Approximate values from a learned model for materials that may not exist.

Formula & Theory & Remark & Electron barrier from the first layer into the second [eV] \\
\hline
Si$_{0.9375}$Ge$_{0.03125}$Sn$_{0.03125}$/Si$_{0.34375}$Ge$_{0.5625}$Sn$_{0.09375}$ on a (001) Si$_{0.75}$Ge$_{0.25}$ substrate & ML-HSE06+SOC & this method failed a lab check & 0.2 \\
AlAs0.9375P0.0625/Al0.625Ga0.375P0.75Sb0.25 on Ge(110) & ML-HSE06+SOC & this method failed a lab check & 0.0 \\
Zn$_{0.6875}$Cd$_{0.3125}$S$_{0.8125}$Te$_{0.1875}$/AlAs on a (110) GaAs substrate & ML-HSE06+SOC & this method failed a lab check & 0.4 \\
AlAs/Al$_{0.125}$Ga$_{0.875}$As$_{0.625}$Sb$_{0.375}$ on a (001) InP substrate & ML-HSE06+SOC & this method failed a lab check & -0.1 \\